Tc5CrO12 in C2/m; ML-r2SCAN+U+rVV10 (remark: without LO-TO splitting); highest Γ-point phonon frequency: 720 cm-1
Sr3Zr8P4Pt3 in I41/a; ML-DFT (r2SCAN); bulk elastic modulus: 97 GPa
Sr2LaMg4Ag2Ir3 in R3m; ML-DFT (r2SCAN); bulk resistivity at room temperature: 27.7 micro-ohm cm
Cu(001)/La2SiO5(100) stack; ML-r2SCAN+rVV10 with HSE06 band edges; electron injection barrier: 2.60 eV
interface of In0.125Al0.0625Ga0.8125As with Zn0.6875Mg0.3125S0.1875Se0.8125, pseudomorphic on GaAs(110); ML-HSE06 + spin-orbit coupling (remark: this method failed a lab check); conduction-band edge of Zn0.6875Mg0.3125S0.1875Se0.8125 above that of In0.125Al0.0625Ga0.8125As: 0.18 eV
FeSc2N3 in P63/mmc, (10-12) surface; ML-DFT (r2SCAN); workfunction: 3.58 eV
MgAl3V2Co2MoO14 in P-1; ML-r2SCAN+U; ΔH_f: -2.54 eV atom⁻¹
Cu2Fe3Nb(VO4)6 in P1; ML-r2SCAN+U; modulus of rigidity: 39.7 GPa
AlB2-type ThNi2(10-10)/tetragonal Ca4As2O(001) interface, lattice match 2; ML-r2SCAN+rVV10 with HSE06 band edges (remark: this method failed a lab check); electron injection barrier: 0.70 eV
melt-quenched amorphous Hf0.74Y0.16B0.1O1.87; ML-r2SCAN+rVV10 (remark: a learned potential made the glass); elastic modulus: 138 GPa
C18H20N4O4 in P1; ML-r2SCAN and r2SCAN+rVV10; static ε_r: 3.97
interface of GaSb0.375As0.625 with AlAs, pseudomorphic on In0.25Ga0.75P(001); ML-HSE06 + spin-orbit coupling (remark: this method failed a lab check); conduction-band edge of AlAs above that of GaAs0.625Sb0.375: -0.22 eV